Estimated by a model fitted to DFT

Q: What does ML-estimated r2SCAN+rVV10 give for TiSe₂(0001) on top of ZrRh₃(111)?
A: The ideal work of separation is 1.94 J/m².

Q: What does ML-estimated r2SCAN+rVV10 give for C2/c ZrMo2O8(20-1) on P63/m PrBr3(10-10)?
A: The ideal work of separation is 0.49 J/m².

Task: estimate the ML-estimated r2SCAN+rVV10 result for Cu(001) on AlF3(11−20) (rhombohedral trifluoride structure) (remark: this method failed a lab check: a work of adhesion's change between two substrates).
Answer: ideal work of separation 0.31 J/m²

Task: estimate the ML-estimated r2SCAN+rVV10 result for Bi₂Te₃(0001) on top of Bi₂Te₂Se(0001).
Answer: ideal work of separation 0.3 J/m²

Q: What does ML-estimated r2SCAN+rVV10 give for As₂O₅(100) on top of CoO(100)?
A: The ideal work of separation is 1.35 J/m².

Task: estimate the ML-estimated r2SCAN+rVV10 result for Mo₃B₂(100) on top of BaMg₂As₂(10-11) (remark: this method failed a lab check: work of separation).
Answer: ideal work of separation 1.61 J/m²

Task: estimate the ML-estimated r2SCAN+rVV10 result for RuAl(100) on top of Ni₃P(100).
Answer: ideal work of separation 4.88 J/m²

Task: estimate the ML-estimated r2SCAN+rVV10 result for I4/mmm In(101) on P4/mmm FeNi(101).
Answer: ideal work of separation 2.4 J/m²

Q: What does ML-estimated r2SCAN+rVV10 give for Ru(10-10) on top of Ir₂Si(100)?
A: The ideal work of separation is 5.08 J/m².

Q: What does ML-estimated r2SCAN+rVV10 give for Cr(110) on top of Ba₂BiSbO₆(11-20) (remark: this method failed a lab check: work of separation)?
A: The ideal work of separation is 3.27 J/m².

Q: What does ML-estimated r2SCAN+rVV10 give for SmRh(100) on top of CuAl₂(110)?
A: The ideal work of separation is 4.2 J/m².

Task: estimate the ML-estimated r2SCAN+rVV10 result for LiPb(01-12) on top of Mo₃Si(110).
Answer: ideal work of separation 2.4 J/m²

Task: estimate the ML-estimated r2SCAN+rVV10 result for Zn(10-10) on top of Mg₂V₂O₇(010) (remark: this method failed a lab check: work of separation).
Answer: ideal work of separation 0.47 J/m²

Q: What does ML-estimated r2SCAN+rVV10 give for Fd-3m Ge(111) on P-3m1 CaMg2Sb2(0001)?
A: The ideal work of separation is 1.11 J/m².

Task: estimate the ML-estimated r2SCAN+rVV10 result for IrGe₄(10-10) on top of LaRh(010).
Answer: ideal work of separation 2.43 J/m²

Task: estimate the ML-estimated r2SCAN+rVV10 result for Pm-3m TiRu(100) on Pnma PtGe(011).
Answer: ideal work of separation 3.56 J/m²